Machine-learning estimates, not calculations

At the surrogate r2SCAN+rVV10 level, hexagonal Ti5Si3(10-10) on a perovskite Ti3AlC(110) substrate shows an ideal work of separation (W_sep) of 5.05 J/m².
At the surrogate r2SCAN+rVV10 level, the Ag(001)–VSi-terminated V3Si(001) (A15 type) interface (remark: this method has passed no lab check, and failed one on pairs that react) shows a separation work of 2.58 J/m².
According to surrogate r2SCAN+rVV10, cubic ScAl3(100) on an α-Ti3AlC2(0001) substrate has an ideal work of separation (W_sep) of 3.83 J/m².
At the surrogate r2SCAN+rVV10 level, hexagonal Pt2Ge(11-21) on a tetragonal TaP(101) substrate shows an ideal work of separation (W_sep) of 3.19 J/m².
At the surrogate r2SCAN+rVV10 level, tetragonal TiGa3(001) on an orthorhombic CoAsS(010) substrate (remark: this method failed a lab check: work of separation) shows an ideal work of separation (W_sep) of 2.44 J/m².
At the surrogate r2SCAN+rVV10 level, rhombohedral Bi(01-12) on a monoclinic HfO2(11-1) substrate (remark: this method failed a lab check: work of separation) shows an ideal work of separation (W_sep) of 0.44 J/m².
At the surrogate r2SCAN+rVV10 level, cubic Mo3Ga(110) on a bcc Na(110) substrate shows an ideal work of separation (W_sep) of 1.43 J/m².
At the surrogate r2SCAN+rVV10 level, olivine-type Ca2GeO4(100) on a monoclinic MgWO4(010) substrate shows an ideal work of separation (W_sep) of 0.73 J/m².
According to surrogate r2SCAN+rVV10, L10 NbIr(101) on a cubic PtAl(110) substrate has an ideal work of separation (W_sep) of 3.71 J/m².
According to surrogate r2SCAN+rVV10, orthorhombic FeAl6(111) on a hexagonal Tc(0001) substrate has an ideal work of separation (W_sep) of 4.15 J/m².
At the surrogate r2SCAN+rVV10 level, P4/nmm TaMoN(001) on P63/mmc Sm(0001) shows an ideal work of separation (W_sep) of 2.39 J/m².
According to surrogate r2SCAN+rVV10, the Co(0001)–Ti-terminated Ti5Si3(10−11) (Mn5Si3 type) interface (remark: this method has passed no lab check, and failed one on pairs that react) has a separation work of 4.05 J/m².
At the surrogate r2SCAN+rVV10 level, cubic YB12(110) on a β-W(100) substrate shows an ideal work of separation (W_sep) of 5.2 J/m².
At the surrogate r2SCAN+rVV10 level, trigonal NiTe2(0001) on a tetragonal Hf5Te4(110) substrate shows an ideal work of separation (W_sep) of 0.86 J/m².
At the surrogate r2SCAN+rVV10 level, L12 VRh3(100) on a NaCl-type ThGe(100) substrate shows an ideal work of separation (W_sep) of 3.64 J/m².
According to surrogate r2SCAN+rVV10, hexagonal VP(10-10) on a cubic SrSe(100) substrate (remark: this method failed a lab check: work of separation) has an ideal work of separation (W_sep) of 0.42 J/m².